ML-HSE06 on a learned potential's paths predicts that diffusion of interstitial lutetium in triclinic Lu1 S2 [No. 2] (ion charge: 1, path: the easiest) has a migration barrier of 1.26 eV.
ML-r2SCAN on a learned potential's paths predicts that vacancy-mediated copper self-diffusion in cubic Cu3 Ni1 [No. 221] (path: the easiest) has a migration barrier of 0.83 eV.
ML-r2SCAN on a learned potential's paths gives vacancy-mediated scandium self-diffusion in rhombohedral In5 O8 Sc1 [No. 166] (ion charge: 2, path: the easiest) a migration barrier of 2.91 eV.
ML-r2SCAN on a learned potential's paths predicts that O migration by the vacancy mechanism in RbBeScO3 [R-3m] (charge: -2, path: the easiest) has a migration barrier of 0.92 eV.
ML-HSE06 on a learned potential's paths gives diffusion of interstitial lutetium in monoclinic Lu2 O7 Si2 [No. 14] (ion charge: 3, path: the easiest) a migration barrier of 1.53 eV.
ML-HSE06 on a learned potential's paths gives Na migration by the interstitial mechanism in Na4UInGaCu2S8 [I-4] (charge: 1, path: the easiest) a migration barrier of 0.21 eV.
ML-HSE06 on a learned potential's paths predicts that vacancy-mediated sodium self-diffusion in triclinic B1 Na1 O4 Si1 [No. 1] (ion charge: 3, path: the easiest) has a migration barrier of 0.77 eV.
ML-r2SCAN on a learned potential's paths gives vacancy-mediated holmium self-diffusion in tetragonal Cr2 Ho1 Si2 [No. 139] (path: the easiest) a migration barrier of 2.66 eV.
ML-r2SCAN on a learned potential's paths gives vacancy-mediated sulfur self-diffusion in cubic Ir1 S2 [No. 205] (path: the easiest) a migration barrier of 2.30 eV.
ML-r2SCAN on a learned potential's paths predicts that vacancy-mediated silicon self-diffusion in orthorhombic B10 Hf2 Si2 Zr5 [No. 38] (path: the easiest) has a migration barrier of 2.52 eV.
ML-HSE06 on a learned potential's paths gives vacancy-mediated strontium self-diffusion in rhombohedral Ba1 Er1 O8 Rh1 Sr4 [No. 167] (ion charge: 2, path: the easiest) a migration barrier of 1.52 eV.
ML-r2SCAN on a learned potential's paths gives diffusion of interstitial nickel in cubic Ga1 Ni6 Ta1 [No. 225] (path: the easiest) a migration barrier of 0.39 eV.